Estimated by a model fitted to DFT

[ML-r2SCAN+rVV10] film of Nb3Sn(100) [Pm-3n] on Hf(0001) [P63/mmc]: ideal work of separation = 3.93 J/m2
[ML-r2SCAN+rVV10] Pb(111) deposited on ZrN(001) (remark: this method has passed no lab check, and failed one on pairs that react): ideal work of separation = 1.22 J/m2
[ML-r2SCAN+rVV10] film of Ti3InN(100) [Pm-3m] on As2Se3(010) [P21/c] (remark: this method failed a lab check: work of separation): ideal work of separation = 2.5 J/m2
[ML-r2SCAN+rVV10] film of LiTl(100) [Pm-3m] on BaGeO3(001) [P212121] (remark: this method failed a lab check: work of separation): ideal work of separation = 0.87 J/m2
[ML-r2SCAN+rVV10] film of Cu(110) [Fm-3m] on Tl(0001) [P63/mmc]: ideal work of separation = 1.82 J/m2
[ML-r2SCAN+rVV10] film of WSi2(001) [I4/mmm] on AgBr(100) [Fm-3m] (remark: this method failed a lab check: work of separation): ideal work of separation = 1.17 J/m2
[ML-r2SCAN+rVV10] film of Ni3N(0001) [P6322] on MoSi2(001) [I4/mmm]: ideal work of separation = 4.85 J/m2
[ML-r2SCAN+rVV10] film of MoO2(001) [P42/mnm] on SrO(100) [Fm-3m] (remark: this method failed a lab check: work of separation): ideal work of separation = 1.67 J/m2
[ML-r2SCAN+rVV10] Fm-3m CaSe(100) on Ibam Ba2ZnAs2(010): ideal work of separation = 0.44 J/m2
[ML-r2SCAN+rVV10] film of Co2FeGa(111) [Fm-3m] on Pr2O3(0001) [P-3m1] (remark: this method failed a lab check: work of separation): ideal work of separation = 2.24 J/m2
[ML-r2SCAN+rVV10] Rh(001) deposited on Al2SiO5(001) (remark: this method failed a lab check: a work of adhesion's change between two substrates): ideal work of separation = 1.21 J/m2
[ML-r2SCAN+rVV10] film of TaSi2(10-10) [P6422] on Ti3AlC2(0001) [P63/mmc]: ideal work of separation = 4.09 J/m2
[ML-r2SCAN+rVV10] film of MoSi2(001) [I4/mmm] on ZnSnO3(11-20) [R3c] (remark: this method failed a lab check: work of separation): ideal work of separation = 2.76 J/m2
[ML-r2SCAN+rVV10] P63/mmc GaSe(0001) on F-43m AlP(111)B: ideal work of separation = 0.22 J/m2
[ML-r2SCAN+rVV10] film of NiSb(0001) [P63/mmc] on W(110) [Im-3m]: ideal work of separation = 4.25 J/m2
[ML-r2SCAN+rVV10] Ta(110) deposited on OsO2(101) (remark: this method has passed no lab check, and failed one on pairs that react): ideal work of separation = 4.96 J/m2
[ML-r2SCAN+rVV10] film of VIr3(111) [Pm-3m] on Ta2N(11-2-1) [P-31m]: ideal work of separation = 4.98 J/m2
[ML-r2SCAN+rVV10] film of Cr3C2(001) [Pnma] on Ru(10-10) [P63/mmc]: ideal work of separation = 5.7 J/m2
[ML-r2SCAN+rVV10] Fm-3m BaSe(100) on P4/nmm LaOBr(001): ideal work of separation = 0.24 J/m2
[ML-r2SCAN+rVV10] I4/mmm Ba2ZrS4(001) on Fm-3m MgS(100): ideal work of separation = 0.48 J/m2
[ML-r2SCAN+rVV10] Cmcm BaPd(010) on Im-3m Fe(110): ideal work of separation = 1.4 J/m2
[ML-r2SCAN+rVV10] film of YGe3(021) [Cmcm] on ZrW2(110) [Fd-3m]: ideal work of separation = 3.96 J/m2
[ML-r2SCAN+rVV10] film of Mo2GaC(0001) [P63/mmc] on Cu3Sn(100) [Pmmn]: ideal work of separation = 3.79 J/m2
[ML-r2SCAN+rVV10] film of IrO2(110) [P42/mnm] on HfIr3(100) [Pm-3m]: ideal work of separation = 4 J/m2
[ML-r2SCAN+rVV10] film of MgS(100) [Fm-3m] on YNbO4(010) [C2/c]: ideal work of separation = 1.25 J/m2
[ML-r2SCAN+rVV10] film of IrO2(100) [P42/mnm] on SrMg2N2(0001) [P-3m1] (remark: this method failed a lab check: work of separation): ideal work of separation = 2.06 J/m2
[ML-r2SCAN+rVV10] film of TaB(111) [Cmcm] on RbCaF3(100) [Pm-3m] (remark: this method failed a lab check: work of separation): ideal work of separation = 1.08 J/m2
[ML-r2SCAN+rVV10] film of Nb3Sn(100) [Pm-3n] on NaCl(110) [Fm-3m] (remark: this method failed a lab check: work of separation): ideal work of separation = 0.67 J/m2
[ML-r2SCAN+rVV10] film of HoHg(110) [Pm-3m] on La2O2Te(103) [I4/mmm] (remark: this method failed a lab check: work of separation): ideal work of separation = 1.3 J/m2
[ML-r2SCAN+rVV10] Ca(001) deposited on Nb2C(01−11) (remark: this method has passed no lab check, and failed one on pairs that react): ideal work of separation = 1.92 J/m2
[ML-r2SCAN+rVV10] Fe(110) deposited on HfGeO4(112) (remark: this method failed a lab check: a work of adhesion's change between two substrates): ideal work of separation = 2.31 J/m2
[ML-r2SCAN+rVV10] film of RhSi(110) [P213] on NaI(100) [Fm-3m] (remark: this method failed a lab check: work of separation): ideal work of separation = 0.34 J/m2